Surrogate-model predictions

HfO2 (space group Pca21), Lu_Hf-Y_Hf pair; ML-predicted HSE06; reaction energy gain for Lu_Hf(+1) + Y_Hf(+1) → Lu_Hf–Y_Hf(+2): 0.7 eV
α-Al2O3, Mg on Al's site next to interstitial Cr; surrogate HSE06; binding energy (positive if they attract) (Mg_Al(-1) + Cr_i(-1) → Mg_Al–Cr_i(-2)): -0.19 eV
wurtzite GaN, Br_N substitutional defect with the Ba-on-Ga substitution as its nearest neighbour; ML-estimated HSE06; complex binding energy for total charge +2: 0.67 eV
zinc-blende GaAs, nearest-neighbour pair of an empty As lattice site and the Li_i defect; ML-predicted HSE06; energy lowering upon pairing, v_As(-1) + Li_i(+1) + 2 e⁻ → v_As–Li_i(-2): 0.98 eV
quartz-type GeO2, complex of a W_Ge substitution and a vacancy on the Ge site; estimated HSE06; binding energy evaluated at the conduction band's bottom: 1.61 eV
4H-SiC, In on Si's site next to interstitial C; surrogate HSE06; binding energy (attraction positive) for In_Si(-1) + C_i(+1) → In_Si–C_i(0): 0.82 eV
β-Si3N4, Zr-on-Si substitution paired with Ti substituting for Si at nearest-neighbour distance; surrogate HSE06; energy released by the reaction Ti_Si(-1) + Zr_Si(-1) → Ti_Si–Zr_Si(-2): -0.01 eV
alpha-quartz SiO2 (space group P3221), Li interstitial and one Y atom in place of a host Si atom on neighbouring sites; ML-estimated HSE06; binding energy (positive if they attract) (Fermi level at the valence band's top): -0.12 eV
α-CaF2, Cl_i defect immediately neighbouring As on the Ca sublattice; estimated HSE06; fixed-charge binding energy for As_Ca(-1) + Cl_i(-1) → As_Ca–Cl_i(-2): 0.79 eV
monoclinic ZrO2, As_O-Ti_Zr complex; surrogate HSE06; pair binding energy for a Fermi level at the conduction band's bottom: 0.12 eV
Si-I, extra Cu atom between lattice sites immediately neighbouring a single H interstitial; ML-estimated HSE06; complex binding energy for total charge 0: 1.29 eV
wurtzite AlN, substitutional Si on the Al site immediately neighbouring the Be interstitial; ML-predicted HSE06; binding energy of the neutral pair: 0.64 eV